{"compound": "La₄Sn₃O₁₂", "space_group": "P1, #1", "method": "ML-r2SCAN", "elastic stiffness constant C13 [GPa]": 95}
{"compound": "Ba₂MnIr₂", "space_group": "Immm, #71", "method": "ML-r2SCAN", "elastic stiffness constant C13 [GPa]": 43}
{"compound": "CuHgTe₂", "space_group": "R3m, #160", "method": "ML-r2SCAN+rVV10", "elastic stiffness constant C13 [GPa]": 41}
{"compound": "PbNd2FeS5", "space_group": "I4/mcm", "method": "ML-r2SCAN", "elastic stiffness constant C13 [GPa]": 42}